ML-r²SCAN and PBEsol+U predicts that Y3CuTe6Au2 (#5) has a static dielectric constant of 21.0.

ML-r²SCAN+rVV10 predicts that GaLa3Br3 (#221) has a shear modulus of 26.5 GPa.

ML-r²SCAN, from the Fermi surface predicts that Ni16Mg6As7 (#225) has a mean plasma frequency of 2.50 eV.

ML-r²SCAN+rVV10 gives Sn (110) [I41/amd] on top of BaAl2Te4 (100) [P4/nbm] (remark: this method failed a lab check) a work of separation of 0.30 J/m².

ML-r²SCAN and r²SCAN+rVV10 gives P2PbF12 (#56) a static dielectric constant of 7.3.

ML-r²SCAN+U gives MgGe3O4 (Pm-3n) (at 300 K) an isotopically pure lattice thermal conductivity of 4.5 W/(m K).

ML-r²SCAN+rVV10 with HSE06 band edges gives Zr (0001) [P63/mmc]/CuI (10-10) [P63mc] (remark: this method failed a lab check) an electron barrier of 1.37 eV.

ML-r²SCAN+D3 predicts that a-Ge2Sb11Te64Se23 (at.%) (remark: a learned potential made the glass) has a formation energy of 0.04 eV/atom.

ML-r²SCAN+rVV10 predicts that Mn2CsSe3 (#63) has a bulk modulus of 22.3 GPa.

ML-DFT-PBEsol gives LuRu2Sn (Pnma) a bulk modulus of 160 GPa.

ML-r²SCAN+rVV10 gives amorphous Hf48Ti37Zr15 oxide (remark: a learned potential made the glass) a density of 6.95 g/cm³.

ML-DFT-r2SCAN gives a-(B2O3)0.306(Al2O3)0.187(ZnO)0.299(CaO)0.209 (remark: a learned potential made the glass) a static dielectric constant of 7.8.

ML-HSE06 on a learned potential's paths gives Ir migration by the interstitial mechanism in CaIr4In2Ge4 (I-42m) (path: the easiest) a migration barrier of 1.31 eV.

ML-DFT-r2SCAN gives one silicon and one vanadium atom with their lattice sites swapped in V5Si (#65) (charge: 0) an energy to exchange two nearby atoms of 0.07 eV.

an ML model of the study of adsorption in HSE06 (starting from r²SCAN's structures) predicts that a Co5Fe2(1 1 -2) slab (#12) has an adsorption energy of CO by HSE06 of -1.62 eV.

ML-r²SCAN+U gives NbTeF3 (#14) (remark: without LO-TO splitting) a highest zone-center phonon of 550 cm-1.

ML-HSE06 + spin-orbit coupling gives the In0.125Al0.125Ga0.75As/In0.625Ga0.375As0.8125Sb0.1875 heterojunction grown on In0.625Al0.375As(110) (remark: this method failed a lab check) a hole barrier from the first layer into the second of -0.21 eV.

ML-DFT-r2SCAN gives Ti2B2O7 (C2) a bulk modulus of 169 GPa.

ML-DFT-r2SCAN gives a neutral O vacancy defect in Zr2Ra3O7 (#139) (oxygen chemical potential at its upper limit) a formation energy of 6.61 eV.

ML-HSE06 + spin-orbit coupling gives the InGaN (12.5% In)/AlGaN (12.5% Al) heterojunction grown on Al0.1875Ga0.8125N(0001) (remark: this method failed a lab check) an electron barrier from the first layer into the second of 0.51 eV.

ML-DFT-HSE06 predicts that Hf4Sc2LiFrSe12 (#12) has an estimated band gap of 1.83 eV.

ML-r²SCAN+U predicts that Ni3ZnSi2O8 (#44) has a formation energy of -2.11 eV/atom.

an ML model of the study of a defect (r²SCAN+rVV10, against HSE06's band edges) predicts that a C dopant on an As site in As4S4 (#14) (remark: further charges may be stable) has a defect's formation energy in mid-gap, under the growth that favours it of 2.32 eV.

ML-GW (G₀W₀@HSE06) gives In12CuSi16P3 (#1) an estimated band gap of 0.86 eV.